Output of a DFT surrogate for possibly hypothetical materials

## Li2CuNbSe4 in P-42m, (100) surface
ML-r2SCAN results
ionization potential: 4.51 eV

## GaP(110) covered by RbLuS2(10-11)
ML-r2SCAN+rVV10 with HSE06 band edges results
VBO (RbLuS2 relative to GaP): -0.67 eV